Properties predicted by machine learning (not first-principles results).

ML-r2SCAN with HSE06's shift run on amorphous In39Ga37Si24 oxide (remark: a learned potential made the glass; this method failed a lab check) finished: refractive index at 633 nm = 1.856
ML-r2SCAN with HSE06's shift run on amorphous Mg36Ga27B37 at 1.987 g/cm³ (remark: a learned potential made the glass; this method failed a lab check) finished: refractive index at 633 nm = 2.73